Within ML-r2SCAN, the (110) GeS₂ surface (space group Ibam) is found to have an ionization potential of 6.63 eV. Within ML-r2SCAN+rVV10, the (11̄0) LaLiO₈W₂ surface (space group P1̄) is found to have an ionization potential of 7.54 eV. the (100) As₂Se surface (space group P2₁/c) was studied in ML-r2SCAN, where its ionization potential equals 5.19 eV. the (010) Cu₃Mg₂O₆Ta surface (space group C2/m) was studied in ML-r2SCAN, where its ionization potential equals 4.29 eV.